Formula; Functional; Remark; Schottky barrier Φn [eV]
NbRh3 on a 6H-SiC(0001) substrate; ML-r2SCAN with HSE06 band edges; this method failed a lab check; 1.54
MoNi3 on a zinc sulfide (110) substrate; ML-r2SCAN with HSE06 band edges; this method failed a lab check; 1.37
Yb on β-Ga2O3(-201); ML-r2SCAN with HSE06 band edges; this method failed a lab check; -0.28
lanthanum dihydride on an O-terminated diamond(001) substrate; ML-r2SCAN with HSE06 band edges; this method failed a lab check; 3.90
Ni3Ge on 3C-SiC(110); ML-r2SCAN with HSE06 band edges; this method failed a lab check; 0.65
ZrVSi on an InGaAs2(001) substrate; ML-r2SCAN with HSE06 band edges; this method failed a lab check; -0.14
TiFe on β-Ga2O3(-201); ML-r2SCAN with HSE06 band edges; this method failed a lab check; -0.32
Hf2Au on a silicon(110) substrate; ML-r2SCAN with HSE06 band edges; this method failed a lab check; 0.33
ZrRu on a gallium nitride (0001) substrate; ML-r2SCAN with HSE06 band edges; this method failed a lab check; 0.67
ScRh3 on a 3C-SiC(110) substrate; ML-r2SCAN with HSE06 band edges; this method failed a lab check; 0.61
lanthanum monosilicide on a N-terminated diamond(001) substrate; ML-r2SCAN with HSE06 band edges; this method failed a lab check; 3.35
CuGa2 on InAs(001); ML-r2SCAN with HSE06 band edges; this method failed a lab check; -0.34
ScGa on an O-terminated diamond(110) substrate; ML-r2SCAN with HSE06 band edges; this method failed a lab check; 3.38
ScIr on an InAlP2(001) substrate; ML-r2SCAN with HSE06 band edges; this method failed a lab check; 0.93
dimolybdenum boride on an InAlP2(110) substrate; ML-r2SCAN with HSE06 band edges; this method failed a lab check; 0.91
Ta2Co on an aluminum arsenide (110) substrate; ML-r2SCAN with HSE06 band edges; this method failed a lab check; 0.75
Sc3RuC4 on a cadmium selenide (0001) substrate; ML-r2SCAN with HSE06 band edges; this method failed a lab check; -0.54
VIr on a silicon(111) substrate; ML-r2SCAN with HSE06 band edges; this method failed a lab check; 0.61
RuPt3 on GaAs(001); ML-r2SCAN with HSE06 band edges; this method failed a lab check; 0.71
Au3Cu on a silicon(110) substrate; ML-r2SCAN with HSE06 band edges; this method failed a lab check; 0.69
CuGa2 on an aluminum nitride (10-10) substrate; ML-r2SCAN with HSE06 band edges; this method failed a lab check; 2.58
thulium on a SiGe(001) substrate; ML-r2SCAN with HSE06 band edges; "this method failed a lab check; 4f levels left out"; 0.20
YGa2 on a c-BN(110) substrate; ML-r2SCAN with HSE06 band edges; this method failed a lab check; 2.51
ZrGa2 on an aluminum nitride (000-1) substrate; ML-r2SCAN with HSE06 band edges; this method failed a lab check; 2.39